Surrogate-model predictions

crystal, symmetry, system, functional, migration barrier [eV]
SiC, F-43m, "Au migration by the vacancy mechanism, 3C, on Si's site, paired with a vacancy of Si, charge +1", ML-predicted r²SCAN, 4.24
La₂O₃, P3̄m1, "bromine interstitial migration, hexagonal, charge state -1", estimated HSE06, 0.86
SiGe, F4̄3m, "sulfur interstitial migration, ordered zinc-blende, charge state -2", ML-predicted HSE06, 1.25
MoS2, P63/mmc, "Cl migration by the interstitial mechanism, bulk 2H, charge +1", ML-estimated HSE06, 0.79
AlAs, -, "bromine interstitial migration, charge state -1", estimated r²SCAN, 1.02
CaF₂, Fm3̄m, "bromine interstitial migration, fluorite-type, charge state -1", ML-predicted r²SCAN, 0.91
Si, -, "chromium interstitial migration, charge state +1", ML-estimated r²SCAN, 0.79
TaC, Fm3̄m, "vacancy-mediated indium diffusion on the carbon sublattice, rock-salt", surrogate r²SCAN, 4.71